Crystal & Space group & Functional & Static dielectric constant κ \\
\hline
PbTi2O5 & Pmmn, orthorhombic & ML-r2SCAN and HSE06 & 26.0 \\
In4SnS8 & C2, monoclinic & ML-r²SCAN & 11.8 \\